Surrogate-model predictions

We ran ML-HSE06 on a F_i interstitial beside substitutional gallium on the carbon sublattice in 4H-SiC (P63mc) and found that its binding energy when E_F lies at the valence band's top is 1.27 eV.